Surrogate-model predictions

MgO (magnesia), vanadium at an interstitial site paired with Mg-site Sn / estimated DFT-HSE06 / binding energy Eb (p-type limit, EF = Ev, energy released on pairing): -2.27 eV
ZnTe (zinc telluride), Cu at an interstitial site paired with Te-site Se (Cu_i–Se_Te) / surrogate DFT-HSE06 / binding energy Eb (EF = Ev + Eg/2, energy released on pairing): 0.18 eV
wurtzite GaN (P63mc), Sc on Ga's site next to Te on N's site / estimated DFT-HSE06 / binding energy Eb (Sc_Ga^{×} + Te_N^{•} -> (Sc_Ga-Te_N)^{•}, energy released on pairing): 0.1 eV
InGaZnO4 (indium gallium zinc oxide) (P2/m, #10), Zn-site Ge paired with antisite Ga on the In sublattice (Ge_Zn–Ga_In), an ordered alloy / ML-predicted DFT-HSE06 / binding energy Eb (neutral defects, energy released on pairing): -0.01 eV
α-aluminium oxide (R-3c, #167), Ni at an interstitial site paired with Al-site Ta (Ni_i–Ta_Al) / ML-estimated DFT-HSE06 / binding energy Eb (Ta_Al′ + Ni_i^{×} -> (Ta_Al-Ni_i)′, energy released on pairing): 1.47 eV
GaSb (gallium(III) antimonide), Ga-site Mg paired with Ga-site Fe (Mg_Ga–Fe_Ga) / ML-predicted DFT-HSE06 / binding energy Eb (Fe_Ga′ + Mg_Ga′ + 2 h⁺ -> (Fe_Ga-Mg_Ga)^{×}, energy released on pairing): 0.03 eV
Si (elemental silicon), Li at an interstitial site paired with Cl at an interstitial site (Li_i–Cl_i) / ML-predicted DFT-HSE06 / binding energy Eb (Cl_i^{×} + Li_i^{•} -> (Cl_i-Li_i)^{•}, energy released on pairing): 0.36 eV
tetragonal strontium titanium oxide (I4/mcm, #140), Fe at an interstitial site paired with Ti-site La (Fe_i–La_Ti) / ML-predicted DFT-HSE06 / binding energy Eb (La_Ti′ + Fe_i^{••} -> (La_Ti-Fe_i)^{•}, energy released on pairing): 0.21 eV
Cu2O (Pn-3m), B on Cu's site next to N on O's site / ML-DFT-HSE06 / binding energy Eb (B_Cu^{•} + N_O′ -> (B_Cu-N_O)^{×}, energy released on pairing): 1.22 eV
zinc-blende ZnSe (F-43m), B on Zn's site next to C on Se's site / surrogate DFT-HSE06 / binding energy Eb (neutral defects, energy released on pairing): 2.63 eV
alpha-quartz silicon dioxide, Si-site Zn paired with Si-site Sb (Zn_Si–Sb_Si) / ML-estimated DFT-HSE06 / binding energy Eb (EF = Ev + Eg/2, energy released on pairing): 2.2 eV
monoclinic gallia, Ga vacancy paired with Ga-site Cu (V_Ga–Cu_Ga) / ML-estimated DFT-HSE06 / binding energy Eb (Cu_Ga^{×} + V_Ga^{•} -> (Cu_Ga-V_Ga)^{•}, energy released on pairing): 0.92 eV
monoclinic hafnium dioxide, Hf vacancy paired with Hf-site La (V_Hf–La_Hf) / ML-DFT-HSE06 / binding energy Eb (neutral defects, energy released on pairing): 1.35 eV
HfSiO4 (I41/amd), Mg on Si's site next to interstitial Be / surrogate DFT-HSE06 / binding energy Eb (EF = Ev + Eg/2, energy released on pairing): 2.51 eV
AlN (aluminium nitride), Al-site Mg paired with Al-site Fe (Mg_Al–Fe_Al) / ML-DFT-HSE06 / binding energy Eb (Fe_Al′ + Mg_Al′ -> (Fe_Al-Mg_Al)′′, energy released on pairing): -0.5 eV
zinc-blende GaAs (F-43m), Sn on Ga's site next to interstitial Li / estimated DFT-HSE06 / binding energy Eb (Sn_Ga^{•} + Li_i^{•} + 2 e⁻ -> (Sn_Ga-Li_i)^{×}, energy released on pairing): -0.05 eV
rutile GeO2 (P42/mnm), Al on Ge's site next to S on O's site / ML-estimated DFT-HSE06 / binding energy Eb (Al_Ge′ + S_O^{•} -> (Al_Ge-S_O)^{×}, energy released on pairing): 0.61 eV
monoclinic ZrO2 (P21/c), interstitial Cu next to interstitial F / estimated DFT-HSE06 / binding energy Eb (neutral defects, energy released on pairing): 4.02 eV
beta-trisilicon tetranitride, Si-site Nb paired with Si-site C (Nb_Si–C_Si) / estimated DFT-HSE06 / binding energy Eb (C_Si′′ + Nb_Si′ -> (C_Si-Nb_Si)′′′, energy released on pairing): 1.32 eV
anatase (titania), Cl at an interstitial site paired with Ti-site Hf (Cl_i–Hf_Ti) / ML-estimated DFT-HSE06 / binding energy Eb (EF = Ev + Eg/2, energy released on pairing): 0.05 eV
4H-carborundum (P63mc, #186), interstitial C paired with C-site Zn (C_i–Zn_C) / surrogate DFT-HSE06 / binding energy Eb (neutral defects, energy released on pairing): 3.51 eV
Ge (germanium), O at an interstitial site paired with Cl at an interstitial site (O_i–Cl_i) / surrogate DFT-HSE06 / binding energy Eb (Cl_i^{•} + O_i^{×} -> (Cl_i-O_i)^{•}, energy released on pairing): 0.62 eV
HfZrO4 (hafnium zirconate) (Pc, #7), Hf-site Lu paired with Hf-site As (Lu_Hf–As_Hf), an ordered alloy / estimated DFT-HSE06 / binding energy Eb (As_Hf′ + Lu_Hf′ -> (As_Hf-Lu_Hf)′′, energy released on pairing): 0 eV
zinc-blende aluminum arsenide, fluorine substituting for arsenic adjacent to bromine substituting for arsenic / ML-DFT-HSE06 / binding energy Eb (Br_As^{×} + F_As^{×} -> (Br_As-F_As)^{×}, energy released on pairing): 1.29 eV